Calculated results with some random noise added

We ran approximate HSE06 hybrid DFT on Si on In's site next to interstitial H in bixbyite In2O3 (Ia-3) and found that its pair binding energy (positive = bound) for neutral pair from neutral constituents is 0.29 eV.
We ran approximate HSE06 hybrid DFT on the Ti-Sr pair (Ti_Hf–Sr_Hf) in HfO2 (Pca21) (remark: the host may rearrange around Sr_Hf–Ti_Hf(0)) and found that its pair binding energy (positive = bound) for Sr_Hf (q = 0) + Ti_Hf (q = 0) -> (Sr_Hf–Ti_Hf) (q = 0) is 0.28 eV.
When Ge on Y's site next to Ge on Y's site in cubic Y2O3 (Ia-3) is calculated with approximate HSE06 hybrid DFT (remark: some electrons of Ge_Y–Ge_Y(-4) may be the host's own; the host may rearrange around Ge_Y–Ge_Y(-4); some electrons of Ge_Y(-2) may be the host's own), the pair binding energy (positive = bound) for Ge_Y (q = -2) + Ge_Y (q = -2) -> (Ge_Y–Ge_Y) (q = -4) is -0.04 eV.
We ran approximate HSE06 hybrid DFT on the Ti-C pair (Ti_Al–C_O) in α-Al2O3 and found that its pair binding energy (positive = bound) for C_O (q = -1) + Ti_Al (q = +1) -> (C_O–Ti_Al) (q = 0) is 1.66 eV.
When the Sc-B pair (Sc_Al–B_Al) in w-AlN is calculated with approximate HSE06 hybrid DFT, the pair binding energy (positive = bound) for B_Al (q = 0) + Sc_Al (q = 0) + e⁻ -> (B_Al–Sc_Al) (q = -1) is 0.13 eV.
When the N-Li pair (N_O–Li_Ga) in beta-Ga2O3 (C2/m) is calculated with approximate HSE06 hybrid DFT, the pair binding energy (positive = bound) for Li_Ga (q = 0) + N_O (q = +2) -> (Li_Ga–N_O) (q = +2) is 3.34 eV.
When the H-Ge pair (H_i–Ge_C) in cubic diamond (C) is calculated with approximate HSE06 hybrid DFT (remark: Ge_C–H_i(0) is lower with its parts further apart), the pair binding energy (positive = bound) for neutral pair from neutral constituents is -0.29 eV.
We ran approximate HSE06 hybrid DFT on the vacancy-Ge pair (V_Si–Ge_Si) in β-Si3N4 (remark: Ge_Si–v_Si can rearrange into a lower defect; v_Si can rearrange into a lower defect) and found that its pair binding energy (positive = bound) for Ge_Si (q = 0) + V_Si (q = -2) -> (Ge_Si–V_Si) (q = -2) is 0.68 eV.